# Learned estimates of DFT results for known or invented materials

We ran ML-r2SCAN meta-GGA on Li₃BiS₃ (No. 148) (remark: without LO-TO splitting) and found that its highest phonon wavenumber at q = 0 (without LO–TO splitting) is 379 cm-1.

When the hexagonal AuSn(10-11)/cubic NbN(100) interface is calculated with ML-r2SCAN+rVV10 (remark: this method failed a lab check), the work of separation (WoS) is 1.5 J m-2.

We ran ML-HSE06 hybrid DFT on Ga₂Ti₂O₇ (No. 2) and found that its estimated band gap is 4.5 eV.

We ran ML-r2SCAN meta-GGA on manganese dissolved at low concentration in bcc tantalum and found that its E_sol relative to the pure solute element is 0.3 eV.

We ran ML-r2SCAN with HSE06's shift on melt-quenched amorphous HfO₂–SiO₂–Al₂O₃ (65.6 mol% HfO₂, 26.9 mol% SiO₂, 7.5 mol% Al₂O₃) (remark: a learned potential made the glass; this method failed a lab check) and found that its estimated Tauc bandgap Eg is 5.8 eV.

When ordered ZnTe₀.₂S₀.₈ (No. 82) is calculated with ML-r2SCAN meta-GGA, the electron effective mass m* is 0.18 mₑ.

We ran ML-r2SCAN+rVV10 on the Ca₇Zr₄CN₈(11-23) surface (No. 146) and found that its surface energy is 1.1 J m-2.

We ran ML-r2SCAN+rVV10 on Sr-terminated SrSnO₃(010) with a RuAl(110) overlayer (remark: this method failed a lab check) and found that its interfacial cleavage energy is 0.9 J m-2.

When PbAsO₂Cl (No. 19) is calculated with ML-r2SCAN meta-GGA, the electron effective mass m* is 1.5 mₑ.

We ran ML-HSE06 hybrid DFT on KMnO(PO₄) (No. 33) and found that its estimated band gap is 2.7 eV.

When melt-quenched amorphous Si₀.₇Sc₀.₃O₁.₃₉N₀.₃₁ is calculated with ML-r2SCAN meta-GGA (remark: a learned potential made the glass), the formation energy E_f is -2.7 eV atom⁻¹.

When GdFe₂Ni₂Pt (No. 10) is calculated with ML-r2SCAN meta-GGA, the estimated band gap is 0.0 eV.